Predictions of a model fitted to DFT for real and hypothetical materials (not calculations)

[ML-r2SCAN+rVV10 with HSE06 band edges] RbCl(110) (Fm3̄m) on SrWO₄(101) (I4₁/a): valence offset (film less substrate) = -0.04 eV
[ML-r2SCAN+rVV10 with HSE06 band edges] SrHBr(001) (P4/nmm) on BiOI(001) (P4/nmm): valence offset (film less substrate) = 0.10 eV
[ML-r2SCAN+rVV10 with HSE06 band edges] SrCN₂(011̄2) (R3̄m) on PbBr₂(100) (Pnma): valence offset (film less substrate) = 1.40 eV
[ML-r2SCAN+rVV10 with HSE06 band edges] BaTe(100) (Fm3̄m) on Ba₅Sb₄(001) (Cmce): valence offset (film less substrate) = -1.40 eV